# Machine-learning estimates for real and hypothetical materials (not simulated directly)

ML-r2SCAN+rVV10 run on Al₂NbO₅ (space group P2₁/c) (remark: without LO-TO splitting) finished: ω_max(Γ) = 846 cm^-1
ML-HSE06 run on HgBe₁₃S₁₅ (space group P3m1) finished: estimated bandgap energy = 1.37 eV
ML-r2SCAN with HSE06's shift run on glassy Ta₀.₅₄Bi₀.₃₃Na₀.₁₃O₁.₉₁ (remark: a learned potential made the glass; this method failed a lab check) finished: estimated optical band gap Eg from the Tauc plot = 4.13 eV
ML-r2SCAN+rVV10 with HSE06 band edges run on film of tetragonal InGaSb₂(100) [zincblende (110)] on cubic BaSnO₃(100) finished: valence band step from BaSnO₃ to InGaSb₂ = 2.86 eV
ML-r²SCAN run on glassy Hf₀.₆₉Ti₀.₃₁O₂ (remark: a learned potential made the glass) finished: static dielectric constant ε0 = 21.8
ML-r2SCAN+rVV10 run on Li₁₄Bi₂Se₃S (space group C2/c) finished: compression modulus = 32.0 GPa
ML-G0W0 with spin-orbit coupling run on Rb₆Cr₃RhO₈ (space group P1) finished: estimated bandgap energy = 2.46 eV
ML-r²SCAN run on Cs₂Mg₃Te₄ (space group Immm) finished: effective mass of holes = 1.17 m₀
ML-HSE06+SOC run on CdZnO (25% Cd)/Mg₀.₁₂₅Cd₀.₀₆₂₅Zn₀.₈₁₂₅O on Mg₀.₃₁₂₅Zn₀.₆₈₇₅O(101̄0) (remark: this method failed a lab check) finished: conduction band step from Cd₀.₂₅Zn₀.₇₅O to Mg₀.₁₂₅Cd₀.₀₆₂₅Zn₀.₈₁₂₅O = 0.52 eV
ML-r²SCAN run on Ti₃P₂N₂ (space group Fmm2) finished: E_f = -1.36 eV atom⁻¹
ML-r²SCAN run on interface between crystalline YZrN₂ and amorphous SiO₂ (remark: a learned potential made the glass) finished: W_sep (unrelaxed) = 1.64 J/m^2
ML-r2SCAN+rVV10 run on Ca2BiRhO6 (space group P21/c) finished: compression modulus = 152 GPa